ML estimates for known or invented materials (not calculations)

We ran ML-r2SCAN+rVV10 on RbAlS2 (space group C2/c) (at 300 K) and found that its lattice contribution to the thermal diffusivity is 1.5 mm²/s. We ran ML-r2SCAN+rVV10 on Tl2OsCl6 (space group Fm-3m) (evaluated at temperature T = 300 K) and found that its lattice contribution to the thermal diffusivity is 0.33 mm²/s. We ran ML-DFT-r2SCAN on Li4Cu2AsP (space group Pmn2_1) (evaluated at temperature T = 300 K) and found that its lattice contribution to the thermal diffusivity is 0.9 mm²/s. We ran ML-r2SCAN+U on NiMoO4 (space group P-42_1m) (evaluated at temperature T = 300 K) and found that its lattice contribution to the thermal diffusivity is 2.1 mm²/s. We ran ML-r2SCAN+rVV10 on Zn4TeSe3 (space group Pmm2) (at 300 K) and found that its lattice contribution to the thermal diffusivity is 8 mm²/s. We ran ML-r2SCAN+U on SrSeO3 (space group P1) (evaluated at temperature T = 300 K) and found that its lattice contribution to the thermal diffusivity is 0.6 mm²/s. When Cu2MgSiS4 (space group I-42m) (evaluated at temperature T = 300 K) is calculated with ML-DFT-r2SCAN, the lattice contribution to the thermal diffusivity is 3.0 mm²/s. We ran ML-DFT-r2SCAN on Y2Cu7SiP10I3 (space group P2) (evaluated at temperature T = 300 K) and found that its lattice contribution to the thermal diffusivity is 0.7 mm²/s. When Zn8AsRhSe11 (space group P2_13) (evaluated at temperature T = 300 K) is calculated with ML-DFT-r2SCAN, the lattice contribution to the thermal diffusivity is 1.3 mm²/s. We ran ML-r2SCAN+rVV10 on MgBeSe2 (space group P-4m2) (evaluated at temperature T = 300 K) and found that its lattice contribution to the thermal diffusivity is 16 mm²/s. We ran ML-DFT-r2SCAN on Ba8ZnCd7Ge8Sb8P8 (space group P1) (evaluated at temperature T = 300 K) and found that its lattice contribution to the thermal diffusivity is 0.8 mm²/s. We ran ML-DFT-r2SCAN on CaB4O6F2 (space group P-1) (evaluated at temperature T = 300 K) and found that its lattice contribution to the thermal diffusivity is 0.9 mm²/s. When MnGeS3 (space group P2_1/c) (evaluated at temperature T = 300 K) is calculated with ML-r2SCAN+rVV10, the lattice contribution to the thermal diffusivity is 1.2 mm²/s. When In2Ge2Se3S3 (space group P-31m) (at 300 K) is calculated with ML-r2SCAN+rVV10, the lattice contribution to the thermal diffusivity is 2.3 mm²/s. We ran ML-DFT-r2SCAN on Pb2As2O5 (space group P2_1/c) (evaluated at temperature T = 300 K) and found that its lattice contribution to the thermal diffusivity is 0.5 mm²/s. We ran ML-DFT-r2SCAN on Gd2OSe2 (space group P2_1/c) (evaluated at temperature T = 300 K) and found that its lattice contribution to the thermal diffusivity is 1.5 mm²/s. When Zn6Si15Ge3N28 (space group Pnma) (evaluated at temperature T = 300 K) is calculated with ML-DFT-r2SCAN, the lattice contribution to the thermal diffusivity is 12 mm²/s. When SrLi4CaAt8 (space group P-1) (at 300 K) is calculated with ML-r2SCAN+rVV10, the lattice contribution to the thermal diffusivity is 0.5 mm²/s. We ran ML-DFT-r2SCAN on CaCd3Si4O12 (space group C2) (evaluated at temperature T = 300 K) and found that its lattice contribution to the thermal diffusivity is 1.3 mm²/s. We ran ML-DFT-r2SCAN on Tm2SeO6 (space group P321) (at 300 K) and found that its lattice contribution to the thermal diffusivity is 1.8 mm²/s. We ran ML-DFT-r2SCAN on SrP2O6 (space group P-31m) (evaluated at temperature T = 300 K) and found that its lattice contribution to the thermal diffusivity is 5 mm²/s. We ran ML-DFT-r2SCAN on Rb3YAc2O6 (space group C2/m) (evaluated at temperature T = 300 K) and found that its lattice contribution to the thermal diffusivity is 1.4 mm²/s. When NaLa12Sn2VO24 (space group R-3) (evaluated at temperature T = 300 K) is calculated with ML-DFT-r2SCAN, the lattice contribution to the thermal diffusivity is 1.3 mm²/s. When Gd2SiAg2SnO8 (space group P2_1) (evaluated at temperature T = 300 K) is calculated with ML-DFT-r2SCAN, the lattice contribution to the thermal diffusivity is 0.5 mm²/s. When Tl6SeO6 (space group R-3) (at 300 K) is calculated with ML-DFT-r2SCAN, the lattice contribution to the thermal diffusivity is 0.31 mm²/s. We ran ML-r2SCAN+U on Sr2Ni(BO3)2 (space group C2/m) (evaluated at temperature T = 300 K) and found that its lattice contribution to the thermal diffusivity is 1.7 mm²/s. We ran ML-DFT-r2SCAN on LiHoO2 (space group P2_1/c) (evaluated at temperature T = 300 K) and found that its lattice contribution to the thermal diffusivity is 2.3 mm²/s. When HfCr2O8 (space group C2/c) (evaluated at temperature T = 300 K) is calculated with ML-DFT-r2SCAN, the lattice contribution to the thermal diffusivity is 0.8 mm²/s. We ran ML-DFT-r2SCAN on YNbO4 (space group C2/c) (evaluated at temperature T = 300 K) and found that its lattice contribution to the thermal diffusivity is 2.0 mm²/s. When Ba4Pu3O10 (space group C2/m) (evaluated at temperature T = 300 K) is calculated with ML-r2SCAN+U, the lattice contribution to the thermal diffusivity is 0.8 mm²/s. When Mn4V6Ga3Ge2O30 (space group P42/nnm) (at 300 K) is calculated with ML-r2SCAN+U, the lattice contribution to the thermal diffusivity is 2.2 mm²/s. When B2S2O9 (space group C2) (evaluated at temperature T = 300 K) is calculated with ML-r2SCAN+rVV10, the lattice contribution to the thermal diffusivity is 6 mm²/s.